crystal  theory  remark  gravimetric density [g/cc]
a-Zr$_{23.4}$Si$_{6.8}$Al$_{3.7}$O$_{66}$  ML-r²SCAN+rVV10  a learned potential made the glass  4.65
a-Hf$_{17.6}$Y$_{15.4}$Si$_{2.9}$O$_{64.1}$  ML-r²SCAN+rVV10  a learned potential made the glass  7.17
amorphous gallium-tellurium-selenium (15 at.% Ga, 14 at.% Te and 71 at.% Se)  ML-r²SCAN+rVV10  a learned potential made the glass  4.66
a-Pb$_{22}$Si$_{10.2}$B$_{5.5}$La$_{4.7}$O$_{57.6}$  ML-r²SCAN+rVV10  a learned potential made the glass  6.45
a-Zr$_{34.8}$Al$_{4.3}$O$_{30.4}$N$_{30.4}$  ML-r²SCAN+rVV10  a learned potential made the glass  5.39
a-Si$_{17.7}$Al$_{12.4}$B$_{2.8}$P$_{2.5}$O$_{64.5}$  ML-r²SCAN+rVV10  a learned potential made the glass  2.37
amorphous germanium-phosphorus-selenium (39 at.% Ge, 40 at.% P and 21 at.% Se)  ML-r²SCAN+rVV10  a learned potential made the glass  4.14
a-Al$_{23.9}$Si$_{7.7}$Ta$_{2.9}$Hf$_{2.2}$O$_{63.2}$  ML-r²SCAN+rVV10  a learned potential made the glass  3.95
amorphous In72Ta21Na7 oxide  ML-r²SCAN+rVV10  a learned potential made the glass  7.08
a-Al$_{26.8}$Ge$_{11}$O$_{62.2}$  ML-r²SCAN+rVV10  a learned potential made the glass  3.71
amorphous lanthanum-germanium-tellurium-sulfur (7 at.% La, 39 at.% Ge, 20 at.% Te and 34 at.% S)  ML-r²SCAN+rVV10  a learned potential made the glass  4.45
a-Si$_{17}$Y$_{11.9}$Mg$_{9.6}$O$_{61.5}$  ML-r²SCAN+rVV10  a learned potential made the glass  3.60
amorphous indium-phosphorus alloy (87 at.% In and 13 at.% P)  ML-r²SCAN+rVV10  a learned potential made the glass  6.32
a-W$_{20.2}$Si$_{6.4}$O$_{73.4}$  ML-r²SCAN+rVV10  a learned potential made the glass  4.74
amorphous Ge7In80Se13  ML-r²SCAN+rVV10  a learned potential made the glass  6.31
a-Hf$_{36}$Ba$_{2.3}$O$_{36.4}$N$_{25.3}$  ML-r²SCAN+rVV10  a learned potential made the glass  9.62
a-Zr$_{16.6}$Si$_{14.2}$B$_3$O$_{66.2}$  ML-r²SCAN+rVV10  a learned potential made the glass  3.77
a-Si$_{22}$Hf$_{12.1}$Mg$_{2.6}$O$_{48.8}$N$_{14.6}$  ML-r²SCAN+rVV10  a learned potential made the glass  4.97
a-Al$_{24.4}$Ga$_{15.6}$O$_{60}$  ML-r²SCAN+rVV10  a learned potential made the glass  4.00
amorphous Ge35Ga17Ti29Si19  ML-r²SCAN+rVV10  a learned potential made the glass  5.50
a-Ta$_{15.4}$Ti$_{6.5}$Ge$_{5.5}$Hf$_{3.4}$O$_{69.2}$  ML-r²SCAN+rVV10  a learned potential made the glass  6.48
amorphous Ge61Ti39  ML-r²SCAN  a learned potential made the glass  5.74
amorphous iron-cobalt-zirconium-boron alloy (37 at.% Fe, 28 at.% Co, 19 at.% Zr and 16 at.% B)  ML-r²SCAN  a learned potential made the glass  7.46
amorphous iron-hafnium-boron alloy (64 at.% Fe, 21 at.% Hf and 15 at.% B)  ML-r²SCAN  a learned potential made the glass  9.74
amorphous zirconium-copper-niobium-nitrogen (38 at.% Zr, 37 at.% Cu, 19 at.% Nb and 6 at.% N)  ML-r²SCAN  a learned potential made the glass  7.50
amorphous zirconium-phosphorus-tellurium (7 at.% Zr, 75 at.% P and 18 at.% Te)  ML-r²SCAN+rVV10  a learned potential made the glass  3.81
a-Ga$_{38.4}$In$_{1.6}$O$_{60}$  ML-r²SCAN+rVV10  a learned potential made the glass  5.33
amorphous Hf51Se49 oxynitride with 50% N  ML-r²SCAN+rVV10  a learned potential made the glass  7.18
a-Zr$_{23}$Hf$_{16.6}$O$_{23}$N$_{37.5}$  ML-r²SCAN+rVV10  a learned potential made the glass  7.49
amorphous titanium-tellurium-sulfur (25 at.% Ti, 67 at.% Te and 8 at.% S)  ML-r²SCAN+rVV10  a learned potential made the glass  5.13
amorphous Ti47N31Zr22 oxide  ML-r²SCAN+rVV10  a learned potential made the glass  4.26
a-Ga$_{18.2}$Ta$_{15.5}$O$_{66.2}$  ML-r²SCAN+rVV10  a learned potential made the glass  6.43